Learned estimates of DFT results for possibly hypothetical materials

Within ML-r2SCAN+rVV10, rhombohedral TaPaGeO7 [#146] is found to have a hole mass (in the ab plane) of 2.95 m_e.